Estimates, from a fitted model

ML-estimated heat of formation [eV per atom]
Ni2MnSi: -0.44
Fe2SiO5: -2.21
LiS2: -0.75
AgIO2F2: -0.85
BaNdO3: -3.23
AlSnF7: -3.18
Ca6HgI2Cl3N3: -1.67
Li6Ni: 0.02
Si2Sb: 0.03
gadolinium disilicide: -0.61
GeAg2 (I4/mmm): 0.07
Co3Ti9O20: -2.92
Mg4Ho: -0.06
NaCuS: -0.81
Dy6Se2O15: -2.97
NH4Sc(SO4)2: -1.60
K3Au7O12: -0.62
FeCaMn2P3: -0.77
GeCl3: -1.03
Mg2Cd11: -0.03
Cd1.685In2.21Se0.4S4.6: -0.77
AlAg3S3: -0.55
Rb8GeO6: -1.57
TmPSe4: -0.95